β-Ta2N(10-10) covered by trigonal Ta2C(0001), fit 2 by ML-r2SCAN+rVV10 (remark: this method failed a lab check) → work of separation 4.87 J/m²
rhombohedral LaCuO3(10-14) covered by hexagonal TaSi2(10-10) by ML-r2SCAN+rVV10 (remark: this method failed a lab check) → work of separation 4.54 J/m²
cubic InSb(110) covered by orthorhombic BaZnF4(010) by ML-r2SCAN+rVV10 (remark: this method failed a lab check) → work of separation 0.32 J/m²
α-MoB(001) covered by rhombohedral Ni3S2(10-11) by ML-r2SCAN+rVV10 (remark: this method failed a lab check) → work of separation 2.32 J/m²
R-3m Sb(0001) on F-43m InAs(110) by ML-r2SCAN+rVV10 (remark: this method failed a lab check) → work of separation 0.36 J/m²
trigonal SnSe2(0001) covered by wurtz-stannite Cu2CdSiS4(010) by ML-r2SCAN+rVV10 (remark: this method failed a lab check) → work of separation 0.31 J/m²
β-W(100) covered by monoclinic TaSb2(10-1) by ML-r2SCAN+rVV10 (remark: this method failed a lab check) → work of separation 2.84 J/m²
Cmcm ScGe2(010) on Fm-3m CaO(100), fit 2 by ML-r2SCAN+rVV10 (remark: this method failed a lab check) → work of separation 0.91 J/m²
aragonite-type LaBO3(101) covered by cubic Fe4N(111) by ML-r2SCAN+rVV10 (remark: this method failed a lab check) → work of separation 1.25 J/m²
rhombohedral Al2O3(11-23) covered by cubic HfC(100) by ML-r2SCAN+rVV10 (remark: this method failed a lab check) → work of separation 1.62 J/m²
cubic InP(110) covered by rhombohedral B(11-20) by ML-r2SCAN+rVV10 (remark: this method failed a lab check) → work of separation 1.84 J/m²
P63/mmc Tl(0001) on I4/mmm OsAl2(110) by ML-r2SCAN+rVV10 (remark: this method failed a lab check) → work of separation 1.61 J/m²